Machine-learning estimates, not calculations

estimated r2SCAN run on InGaAs2 (P-4m2), +1 state of the Pd interstitial, ordered zinc-blende finished: hopping barrier for long-range diffusion = 0.28 eV
ML-HSE06 run on wurtzite ZnO, As in place of one O atom paired with interstitial Zn (remark: shallow levels aren't counted) finished: transition level for +3/+2 relative to the VBM = 0.02 eV
ML-r2SCAN run on SiC (F-43m), -2 state of the Hf_C-V_C pair, 3C finished: migration enthalpy = 4.81 eV
ML-HSE06 run on monoclinic HfO2 (P21/c), complex of Ni on the Hf sublattice and the S-on-O substitution at nearest-neighbour separation finished: reaction energy gain for Ni_Hf(0) + S_O(+4) → Ni_Hf–S_O(+4) = 3.84 eV
ML-predicted HSE06 run on wurtzite gallium(III) nitride, vanadium interstitial next to substitutional indium on the gallium site finished: binding energy (positive if they attract) (between neutral defects) = 0.18 eV
ML-HSE06 run on β-Ga2O3, Co(i) with charge +2 finished: kinetic barrier to long-range diffusion = 0.33 eV
ML-r2SCAN run on LiTaO3 (R3c), Ga atom at an interstitial site with charge +1, rhombohedral finished: rate-limiting migration barrier = 0.94 eV
ML-predicted HSE06 run on wurtzite AlN, Lu_Al-V_Al pair finished: binding energy of the +1 complex = 0.14 eV